Machine-learning estimates, not calculations

NaBr(110) [Fm-3m] with a MoP(10-11) [P-6m2] overlayer; ML-estimated r2SCAN+rVV10 (remark: this method failed a lab check: work of separation); work of separation 0.72 J m⁻²
Pm-3m ScRh3(100) on Pnma ZrPtGe(100); ML-estimated r2SCAN+rVV10; work of separation 5.03 J m⁻²